According to ML-DFT (r2SCAN), HfTi₈CS₃N₅ (No. 166) has a reflectance (λ = 450 nm) of 42.7 %.
At the ML-r2SCAN with spin–orbit coupling level, CsHgAsSe₃ (No. 12) shows a spin splitting ΔCB of 0.0 meV.
At the ML-hybrid DFT (HSE06) level, Ba₄Zr₃O₁₀ (barium zirconium oxide) (No. 64) shows an electronic polarisability of 33.4 Å³ per formula unit.
At the ML-r2SCAN+rVV10 with HSE06 band edges level, Ia-3 Lu₂O₃(110) covered by P6₃/mmc Ti₂AlC(0001) (remark: this method failed a lab check) shows a Schottky barrier to the valence band of 4.55 eV.
According to ML-DFT (r2SCAN), ordered Zn₀.₅Hg₀.₅S (No. 115) (at 300 K) has a heat-carrier mean free path (median) of 8.8 nm.
At the ML-r2SCAN+rVV10 level, KH₃P₂O₆ (No. 2) shows a crystal density of 2.37 g cm⁻³.
According to ML-DFT (r2SCAN), In2NiSe4 (Imma) has a largest phonon frequency in the Brillouin zone of 246 1/cm.
At the ML-r2SCAN with HSE06 band edges level, N on S's site in Ag2MgGeS4 (I-4) (in the growth that favours it most) (remark: further charges may be stable) shows a formation energy at the VBM for charge state +2 of 3.51 eV.
According to ML-DFT (r2SCAN), the Mg-Co-Au compound Mg₅Co₂Au (No. 55) has a L* (CIELAB colour) of 82.1.
At the ML-r2SCAN+rVV10 level, CsCeBr₅ (cesium cerium bromide) (No. 15) shows a density-of-states mass md* for holes of 6.2 m_0.
At the ML-r2SCAN+rVV10 level, AgIF₂ (No. 12) shows an estimated lowest direct bandgap including spin-orbit interaction of 0.82 eV.
At the ML-DFT (r2SCAN) level, LaZn2Au2Ga2 (R-3m) shows a ρλ along the worst axis of 21.6 ×10⁻¹⁶ Ω m².